Throughout this document, values are a machine-learned model's estimates of what the named functional would produce, not calculations or measurements. Some random noise has been added.

The entry for the Fe interstitial at the interface between amorphous TiZrO4 and Ge(001) (remark: an idealized interface; a learned potential made the glass) records the surrogate r2SCAN segregation energy per dopant atom as -1.00 eV.
Our surrogate r2SCAN estimate of the segregation energy (dopant energy at the best interface site minus that inside the semiconductor) for the NbIr/Si(110) heterointerface hosting the Nb_i defect (remark: an idealized interface) is -2.2 eV.
Within the surrogate r2SCAN approximation, the segregation energy (minimum dopant energy over interface sites minus its energy within the semiconductor) for C occupying one Si site at the interface between LaGe (relaxed from COD 7222537) and Si(111) (remark: an idealized interface) takes the value -0.43 eV.
Question: For Na at an interstitial site at an interface site in the Ni2Ge/Si(110) stack (remark: an idealized interface), what is the segregation energy (energy change on moving the dopant from inside the semiconductor to its most stable interface site) in surrogate r2SCAN? Answer: about -1.2 eV.
Surrogate r2SCAN best-site segregation energy for the vanadium interstitial at the interface between Cr (bcc) and Ge(111) (remark: an idealized interface): -2.8 eV.
The short answer is that the surrogate r2SCAN segregation energy (energy change on moving the dopant from inside the semiconductor to its most stable interface site) for Al on the Ge sublattice at the interface that Ge(111) forms with Na (remark: an idealized interface) is about -0.4 eV.
With surrogate r2SCAN, the segregation energy (energy change on moving the dopant from inside the semiconductor to its most stable interface site) for one Ag atom in an interstitial position sitting between the ScAl3 (Cu3Au type) film and the SiGe(001) surface (remark: an idealized interface) is -2.9 eV.
The table lists the surrogate r2SCAN interface segregation energy for an extra Ag atom between lattice sites placed at the Pd-on-Si(110) interface (remark: an idealized interface) as about -2.6 eV.
We report the surrogate r2SCAN interface segregation energy for Lu5Si3 (relaxed from COD 7222809) on Si(001) with a single N interstitial at the interface (remark: an idealized interface) as -2.31 eV.
For reference, the surrogate r2SCAN segregation energy (best interface site versus semiconductor bulk, negative values favour pile-up) for the Hf4CuSi4 (relaxed from COD 7213544)/Si(110) interface with interstitial S (remark: an idealized interface) is -2.93 eV.
With the surrogate r2SCAN functional, the energy of segregation (dopant at the optimal interface site minus dopant in the semiconductor) for an interface between NbGe2 and Si(111) containing a single S atom replacing Si (remark: an idealized interface) works out to -2.2 eV.
In the surrogate r2SCAN description of the P_Si substitutional defect at the junction of TiSi and SiGe(001) (remark: an idealized interface), the interface segregation energy (lowest-energy interface site minus semiconductor bulk site) is -1.64 eV.
Q: What is the surrogate r2SCAN segregation energy (final minus initial energy as the dopant leaves the semiconductor interior for the best interface site) for an interstitial Au atom at the interface between amorphous SiO1.22N0.52 and SiGe(001) (remark: an idealized interface; a learned potential made the glass)? A: -2.2 eV.
In surrogate r2SCAN, the dopant segregation energy (positive if the dopant prefers the semiconductor interior to every interface site) associated with the Y5Ge3/Si(111) interface with interstitial Cu (remark: an idealized interface) is -2.11 eV.
